# Learned estimates of DFT results (not first-principles results)

| Compound | Space group | Functional | Remark | Gap slope with pressure [meV/GPa] |
|---|---|---|---|---|
| V₄CoMgO₁₂ | No. 15 | ML-r2SCAN+U | - | -26 |
| K3V6CoS2Br19 | I4/mcm | ML-r2SCAN+U+rVV10 | - | -21 |
| Sr3SeS2 | Immm | ML-r2SCAN+rVV10 | - | -42 |
| Cs₄Sb₁₅As₃Ir₁₀ | No. 186 | ML-r2SCAN+rVV10 | - | -2 |
| BaBe₂P₂O₈ | No. 164 | ML-DFT-r2SCAN | - | 54 |
| C20H28Ag2N4O10Cr2 | P-1 | ML-r2SCAN+rVV10 | - | -76 |
| VPmPBrO₆ | No. 4 | ML-r2SCAN+rVV10 | 4f levels left out | 1 |
| Mg₂CaF₆ | No. 162 | ML-DFT-r2SCAN | - | 70 |
| Sr2TaCoO6 | Immm | ML-r2SCAN+U | - | 13 |
| FeZnAlSe₄ | No. 111 | ML-r2SCAN+rVV10 | - | -31 |
| Zr₃TeO₈ | No. 4 | ML-DFT-r2SCAN | - | -13 |
| InTmGe₂Sb₂O₁₂ | No. 2 | ML-r2SCAN+U | 4f levels left out | 52 |
| Sr₅O₁₃As₃ | No. 176 | ML-DFT-r2SCAN | - | -1 |
| AuAg₂CuSe₄S₄ | No. 13 | ML-DFT-r2SCAN | - | -31 |
| Cu2MnHfTe4 | I-42m | ML-DFT-r2SCAN | - | -27 |
| MnSnSrTe₃ | No. 63 | ML-r2SCAN+rVV10 | - | -71 |